The following values are all machine-learning estimates of the named functional's results, rather than calculations or measurements. Some random noise has been added.

Our ML-r²SCAN estimate of the relaxed work of separation (cost per unit area of detaching the film, with the impurity on the more favourable face) for Ga (010) on corundum-type Al2O3 (01-12) with an amount of Cl equivalent to 1.71 ML between them (remark: not checked against measurements) is about 0.4 J m-2.
In the ML-r²SCAN+rVV10 description of the Co (0001)/MgWO4 (010) interface with 1/3 ML of S (remark: this method failed a lab check: a work of adhesion's change between two substrates), the relaxed film-substrate work of separation is about 0.40 J m-2.
In ML-r²SCAN, the work of adhesion (energy per area to part the interface into relaxed surfaces, leaving the impurity where the energy is lower) associated with Bi (0001) on baddeleyite-type ZrO2 (001) with Cl at 12.1 atoms per nm² where the two meet (remark: not checked against measurements) is about 0.0 J m-2.
Turning to a layer of Mg (0001) on a substrate of Ti-terminated Ti2AlN (0001) with 4.0 B atoms per square nanometre sandwiched between them (remark: not checked against measurements), the ML-r²SCAN relaxed interfacial work of separation amounts to 3.05 J m-2.
According to ML-r²SCAN, the work of adhesion (energy per area to part the interface into relaxed surfaces, leaving the impurity where the energy is lower) for Ir (111) bonded to polar orthorhombic hafnia-type HfO2 (110) with 0.18 ML of H in between (remark: not checked against measurements) equals 1.2 J m-2.
This section concerns Y-terminated YB2 (11-21) covered first with Zr at 12.5 atoms per nm² and then with RuAl (110) (remark: this method has passed no lab check, and failed one on pairs that react), whose interfacial work of separation in ML-r²SCAN+rVV10 is about 2.5 J m-2.
ML-r²SCAN+rVV10 relaxed separation work (lower of the values for leaving the impurity on the film or on the substrate) for Cd (0001) on LiNbO3 (11-20) with 9.8e14 atoms/cm² of Cl between them (remark: this method failed a lab check: a work of adhesion's change between two substrates): about 0.37 J m-2.
With ML-r²SCAN+rVV10, the relaxed separation energy per unit area for Pt (001) on Re-terminated ReB2 (0001) with S impurities at 8.0e14 cm⁻² where the two meet (remark: this method has passed no lab check, and failed one on pairs that react) is 1.2 J m-2.
With ML-r²SCAN+rVV10, the impurity-modified work of separation for Mo (110) bonded to LaAlO3 (10-14) with 11.1 atoms/nm² of N in between (remark: this method failed a lab check: a work of adhesion's change between two substrates) is 1.6 J m-2.
For a layer of In (101) on a substrate of LiF (110) with C at 4.5 atoms per nm² sandwiched between them (remark: this method failed a lab check: a work of adhesion's change between two substrates), ML-r²SCAN+rVV10 gives the interfacial work of separation (both surfaces relaxed, impurity retained by the one that binds it more strongly) as 0.4 J m-2.
Using ML-r²SCAN+rVV10, we find that the relaxed interfacial work of separation for the Sc (0001)/B-terminated ZrB2 (0001) interface with O impurities at 1.2e15 cm⁻² (remark: this method has passed no lab check, and failed one on pairs that react) is about 7.0 J m-2.
The ML-r²SCAN+rVV10 interfacial work of separation for SrO-terminated SrTiO3 (001) coated with Ni (001), with 6.6e14 S atoms per square centimetre at the boundary (remark: this method failed a lab check: a work of adhesion's change between two substrates) is about 0.7 J m-2.
For a layer of Fe (110) on a substrate of Ni2B (101) with Zr at an areal density of 13.4 nm^-2 sandwiched between them (remark: this method has passed no lab check, and failed one on pairs that react), the relaxed work of separation (cost per unit area of detaching the film, with the impurity on the more favourable face) at the ML-r²SCAN+rVV10 level of theory is about 4.6 J m-2.
In this work, the separation energy per unit area (after relaxation, impurity kept on the side that minimizes the energy) for V-terminated V2AlC (0001) covered first with S impurities at 1.1e15 cm⁻² and then with Sn (100) (remark: not checked against measurements) at the ML-r²SCAN level is about 0.1 J m-2.
The predicted relaxed film-substrate work of separation for the Pt (111)/VN (001) stack with 6.5 atoms/nm² of F between the layers (remark: not checked against measurements), using ML-r²SCAN, is 0.2 J m-2.
As for the TiN (001)/BaO-terminated BaTiO3 (001) interface with S at 3.8 atoms per nm² (remark: not checked against measurements), the relaxed work of separation with ML-r²SCAN comes out at about 0.5 J m-2.
